Neural-network predictions for possibly hypothetical materials (not simulated directly)

Within ML-DFT (r2SCAN), orthorhombic Zn4RuSc5 [No. 63] is found to have a predicted electronic band gap of 0.00 eV. The (11-1) facet of monoclinic RuO3 (ruthenium(VI) oxide) [No. 6] was studied in ML-RPBE, where its E_ad of N using RPBE equals 1.72 eV. Within ML-r2SCAN+rVV10, orthorhombic C5H8O5Zn [No. 42] is found to have an effective hole mass of 5.2 m_0. MgZn15Si8O32 [C2] was studied in ML-DFT (r2SCAN), where its B_0 equals 132 GPa. Within ML-DFT (r2SCAN), the (116) facet of tetragonal InZn2Rh [No. 119] is found to have an E_vac − E_F of 4.43 eV. The (321) facet of tetragonal Zr5Ge3 [No. 140] was studied in ML-DFT (r2SCAN), where its specific surface energy equals 1.86 J/m^2. Within ML-DFT (r2SCAN), the (001) facet of monoclinic YBi3S6 [No. 11] is found to have a specific surface energy of 0.32 J/m^2. GaN with an amorphous Sn0.8Al0.2O1.38N0.35 overlayer was studied in ML-r2SCAN with hybrid band edges (remark: a learned potential made the glass; this method failed a lab check), where its electron injection barrier equals -0.60 eV.